Wherever a method is named below, the value is a machine-learned estimate of what it would give, not a calculation or measurement. Some random noise has been added.

[estimated HSE] The binding energy (neutral pair from neutral constituents, > 0 is attractive) for the copper-cobalt pair (Cu_{Ge}–Coᵢ) in diamond-cubic germanium is about 1.6 eV.
With exchange and correlation described by estimated HSE, the binding energy of the complex for neutral defects (positive if bound) for a defect pair of a tungsten interstitial defect and phosphorus substituting for silicon (W(i)–P(Si)) in zinc-blende GeSi (atomically ordered alloy) is 0.2 eV.
The estimated HSE value of the binding energy of the complex (neutral pair from neutral constituents, positive if bound) for the Ru–Ag complex (Ru_Si–Ag_Ge) in zinc blende SiGe (atomically ordered alloy) is 0.0 eV.
The estimated HSE number for the binding energy (positive if they attract) (between neutral defects) of the complex formed by Bi replacing Si and Sb replacing Si (BiSi–SbSi) in zincblende SiGe (F-43m, #216, ordered mixed crystal) is 0.4 eV.
Estimated HSE predicts the stepwise interstitial binding energy for one scandium atom in an interstitial position trapped by a vacancy with four Al on neighbouring lattice sites in Si-I (remark: all defects neutral) to be 1.6 eV.
The table lists the estimated HSE binding energy (positive if they attract) (between neutral defects) for the Au interstitial neighboring the Cu interstitial in zincblende SiGe (F-43m, an ordered alloy) as 1.0 eV.
Question: For the Zn(i)-Hf(i) associate in diamond-cubic Ge, what is the pair binding energy (energy released on pairing) for neutral pair from neutral constituents in estimated HSE? Answer: 1.1 eV.
